Ta3ZnSi5Ni3Mo5 (C2/c) was studied in ML-r²SCAN, where its plasma energy ħω_p equals 2.11 eV.

Sc2ReSi2 (P4/mbm) was studied in ML-r²SCAN, where its plasma energy ħω_p equals 3.15 eV.

LaCo2Ga (Pmma) was studied in ML-r²SCAN, where its plasma energy ħω_p equals 2.78 eV.

SiTiN2 (P4/mmm) was studied in ML-r²SCAN, where its plasma energy ħω_p equals 6.69 eV.

Within ML-r²SCAN, Mn2Al4Co21Ni21B12 (F-43m) is found to have a plasma energy ħω_p of 2.44 eV.

OAg5 (P2/m) was studied in ML-r²SCAN, where its plasma energy ħω_p equals 4.53 eV.

NbW2MoS8 (Pmm2) was studied in ML-r2SCAN+rVV10, from the Fermi surface, where its direction-averaged plasma frequency equals 1.66 eV.

Within ML-r2SCAN, from the Fermi surface, Co2NiSn (Fm-3m) is found to have a direction-averaged plasma frequency of 5.97 eV.

Within ML-r2SCAN+rVV10, Nb3MoTe8 (Cm) is found to have a plasma energy ħω_p of 1.41 eV.

Within ML-r²SCAN, Y2Rh4SnSi3 (P-4m2) is found to have a plasma energy ħω_p of 4.14 eV.

Within ML-r²SCAN, RuIr2Zn9 (P6_3/mmc) is found to have a plasma energy ħω_p of 4.06 eV.

Fe6Rh5Pd (Immm) was studied in ML-r²SCAN, where its plasma energy ħω_p equals 5.09 eV.

LaY2Au3 (P21/m) was studied in ML-r²SCAN, where its plasma energy ħω_p equals 2.88 eV.

HfZr2Fe4Sn3As (P3m1) was studied in ML-r²SCAN, where its plasma energy ħω_p equals 1.56 eV.

Within ML-r²SCAN, Zr4SnSiC2 (P-6m2) is found to have a plasma energy ħω_p of 4.23 eV.

La2Pd (P63/m) was studied in ML-r²SCAN, where its plasma energy ħω_p equals 2.27 eV.